triclinic Fr3Ca2FeH13PdRu (space group #2), at a temperature of 300 K | ML-DFT-r2SCAN | lattice contribution to thermal conductivity in the isotopically pure limit: 1.60 W/(m K)
orthorhombic CaMgTeS (space group #58), at a temperature of 300 K | ML-DFT-r2SCAN | lattice contribution to thermal conductivity in the isotopically pure limit: 2.62 W/(m K)
tetragonal NaGa2AsTe2 (space group #119) | ML-r2SCAN+rVV10 | direction-averaged phonon thermal conductivity of the isotopically pure crystal at 300 K from the Boltzmann transport equation with r2SCAN: 3.00 W/(m K)
tetragonal Mg2B24As (space group #118), at a temperature of 300 K | ML-DFT-r2SCAN | lattice contribution to thermal conductivity in the isotopically pure limit: 11.3 W/(m K)
monoclinic TeO3 (space group #14), temperature: 300 | ML-DFT-r2SCAN | direction-averaged phonon thermal conductivity of the isotopically pure crystal at 300 K from the Boltzmann transport equation with r2SCAN: 34 W/(m K)
Fr3Cd3InP8 (space group I-42m), temperature: 300 | ML-r2SCAN+rVV10 | direction-averaged phonon thermal conductivity of the isotopically pure crystal at 300 K from the Boltzmann transport equation with r2SCAN: 1.26 W/(m K)
rhombohedral Ca2GaSbO6 (space group #146), at a temperature of 300 K | ML-DFT-r2SCAN | lattice contribution to thermal conductivity in the isotopically pure limit: 5.6 W/(m K)
CsCuZnTe2 (space group I-4m2), at 300 K | ML-DFT-r2SCAN | lattice contribution to thermal conductivity in the isotopically pure limit: 1.09 W/(m K)
monoclinic HfSi23O48 (space group #12), temperature: 300 | ML-DFT-r2SCAN | direction-averaged phonon thermal conductivity of the isotopically pure crystal at 300 K from the Boltzmann transport equation with r2SCAN: 8.1 W/(m K)
monoclinic La4N2Te3 (space group #12) | ML-DFT-r2SCAN | direction-averaged phonon thermal conductivity of the isotopically pure crystal at 300 K from the Boltzmann transport equation with r2SCAN: 2.26 W/(m K)
Al2SiO4F2 (space group Pnma), at 300 K | ML-DFT-r2SCAN | lattice contribution to thermal conductivity in the isotopically pure limit: 25.5 W/(m K)
triclinic La2ScSb2AsO12 (space group #2) | ML-DFT-r2SCAN | direction-averaged phonon thermal conductivity of the isotopically pure crystal at 300 K from the Boltzmann transport equation with r2SCAN: 5.0 W/(m K)
hexagonal CaY3Al9O19 (space group #194), at a temperature of 300 K | ML-DFT-r2SCAN | lattice contribution to thermal conductivity in the isotopically pure limit: 4.2 W/(m K)
orthorhombic CdFe4O7 (space group #31) | ML-DFT-r2SCAN | direction-averaged phonon thermal conductivity of the isotopically pure crystal at 300 K from the Boltzmann transport equation with r2SCAN: 2.55 W/(m K)
tetragonal Tb2Gd3Cd3B6P3O15 (space group #129), temperature: 300 | ML-DFT-r2SCAN | direction-averaged phonon thermal conductivity of the isotopically pure crystal at 300 K from the Boltzmann transport equation with r2SCAN: 3.7 W/(m K)
MgCdGe2As4 (space group I-4) | ML-DFT-r2SCAN | direction-averaged phonon thermal conductivity of the isotopically pure crystal at 300 K from the Boltzmann transport equation with r2SCAN: 8.8 W/(m K)